Si14H12FNO2 (space group Pc) by ML-r2SCAN+rVV10 => electron effective mass 1.13 m_e
intermetallic K12Hf4Co3Ni (space group #62) by ML-r2SCAN => formation energy 0.21 eV/atom